Surrogate-model predictions

hexagonal MoC(11-20) deposited on hexagonal CoSn(20-21) / surrogate r2SCAN+rVV10 / W_sep 3.3 J m-2
Ni(111) deposited on Zr-ended orthorhombic perovskite-structured CaZrO3(010) / surrogate r2SCAN+rVV10 (remark: this method failed a lab check: a work of adhesion's change between two substrates) / W_sep 1.6 J m-2
cubic Na(110) deposited on monoclinic Nb6C5(110) / surrogate r2SCAN+rVV10 / W_sep 1.4 J m-2
hexagonal Ru(10-10) deposited on hexagonal LaCu2(10-11) / surrogate r2SCAN+rVV10 / W_sep 3.6 J m-2
Au(001) deposited on calcite-structured CaCO3(10−14) / surrogate r2SCAN+rVV10 (remark: this method failed a lab check: a work of adhesion's change between two substrates) / W_sep 0.6 J m-2
tetragonal BaTiO3(100) deposited on tetragonal PrOI(001) / surrogate r2SCAN+rVV10 / W_sep 0.4 J m-2
hexagonal LaGa2(0001) deposited on cubic NbRh3(110) / surrogate r2SCAN+rVV10 / W_sep 4 J m-2
hexagonal YCu5(10-10) deposited on cubic Au(100) / surrogate r2SCAN+rVV10 / W_sep 3.2 J m-2
cubic LaPd3(100) deposited on hexagonal WC(11-20) / surrogate r2SCAN+rVV10 / W_sep 3.6 J m-2
rhombohedral RbLuO2(0001) deposited on orthorhombic SiSe2(100) / surrogate r2SCAN+rVV10 / W_sep 0.2 J m-2
cubic Al(111) deposited on cubic Cs2SnCl6(111) / surrogate r2SCAN+rVV10 (remark: this method failed a lab check: work of separation) / W_sep 0.8 J m-2
cubic YH2(111) deposited on monoclinic NbAs2(20-1) / surrogate r2SCAN+rVV10 / W_sep 2.1 J m-2
Ti(0001) deposited on thortveitite-structured Sc2Si2O7(110) / surrogate r2SCAN+rVV10 (remark: this method failed a lab check: a work of adhesion's change between two substrates) / W_sep 1.9 J m-2
Fm-3m Co2MnGe(100) on Fm-3m TaN(100) / surrogate r2SCAN+rVV10 / W_sep 3.4 J m-2
Pm-3m FeCo(110) on P63/mmc Cr2AlC(0001) / surrogate r2SCAN+rVV10 / W_sep 5.6 J m-2
cubic Cr(100) deposited on TiO2(100) [P4_2/mnm] / surrogate r2SCAN+rVV10 (remark: this method failed a lab check: work of separation) / W_sep 1.8 J m-2
tetragonal Pt2Si(101) deposited on hexagonal PdTe(10-11) / surrogate r2SCAN+rVV10 / W_sep 1.9 J m-2
orthorhombic MoO3(100) deposited on cubic Rb2S(110) / surrogate r2SCAN+rVV10 / W_sep 0.6 J m-2
tetragonal TiGa3(112) deposited on cubic Ca(100) / surrogate r2SCAN+rVV10 / W_sep 1.7 J m-2
rhombohedral Al2O3(0001) deposited on rhombohedral BaSnF6(11-20) / surrogate r2SCAN+rVV10 / W_sep 0.7 J m-2
cubic NaBr(110) deposited on tetragonal AlInP2(112) [zincblende (110)] / surrogate r2SCAN+rVV10 / W_sep 0.7 J m-2
CuZn(110) deposited on Sn-ended 211 MAX-structured Zr2SnC(0001) / surrogate r2SCAN+rVV10 (remark: this method has passed no lab check, and failed one on pairs that react) / W_sep 2.2 J m-2
monoclinic YTaO4(001) deposited on rhombohedral TeO3(01-12) / surrogate r2SCAN+rVV10 / W_sep 2.4 J m-2
Pm-3m SrHg(110) on Fm-3m K2O(111) / surrogate r2SCAN+rVV10 (remark: this method failed a lab check: work of separation) / W_sep 0.6 J m-2
cubic Li(110) deposited on orthorhombic Cd2GeAs4(001) / surrogate r2SCAN+rVV10 (remark: this method failed a lab check: work of separation) / W_sep 1.2 J m-2
Cmcm TaB(001) on Fd-3m MgCu2(111) / surrogate r2SCAN+rVV10 / W_sep 3.9 J m-2
cubic NdTe(100) deposited on cubic GaN(100) / surrogate r2SCAN+rVV10 (remark: this method failed a lab check: work of separation) / W_sep 2.8 J m-2
cubic CaSe(100) deposited on tetragonal SrS2(112) / surrogate r2SCAN+rVV10 / W_sep 0.5 J m-2
hexagonal Zr(0001) deposited on tetragonal HfSiO4(101) / surrogate r2SCAN+rVV10 (remark: this method failed a lab check: work of separation) / W_sep 2 J m-2
Fm-3m PrN(100) on Fm-3m CoO(100) / surrogate r2SCAN+rVV10 / W_sep 1.1 J m-2
R-3c Zr3O(10-11) on C2/m CoGe(100) / surrogate r2SCAN+rVV10 / W_sep 3.7 J m-2
cubic LiZn(110) deposited on orthorhombic BaCeO3(001) / surrogate r2SCAN+rVV10 (remark: this method failed a lab check: work of separation) / W_sep 1.5 J m-2